Values estimated by a neural network for known or invented materials (not simulated directly):

Formula & Space group & Method & Result \\
\hline
In$_2$RhAl$_6$Ge$_4$ & R-3m & ML-r2SCAN & C13 44 GPa \\
Mn3N & Amm2 & ML-r2SCAN & imaginary dielectric function ε$_2$ (interband only) at 5 eV 8.24 \\